Estimates for ideal, clean interfaces

Crystal	Functional	Remark	Work of separation W_sep [J m-2]
silver gallium sulfide (110) covered by iridium(110)	estimated r2SCAN+rVV10	this method failed a lab check: work of separation	2.38
P63/mcm Ti5Si3(0001) on Fm-3m DyH2(111)	estimated r2SCAN+rVV10	-	2.22
copper niobium sulfide (100) covered by zirconium monosilicide (010)	estimated r2SCAN+rVV10	this method failed a lab check: work of separation	1.27
protactinium(101) covered by diplatinum silicide (101)	estimated r2SCAN+rVV10	-	4.14